Estimates for ideal, clean interfaces

La(111) bonded to zircon-type ScPO4(100) was studied in ML-r²SCAN+rVV10 (remark: this method failed a lab check: a work of adhesion's change between two substrates), where its ideal work of separation equals 1.19 J/m^2.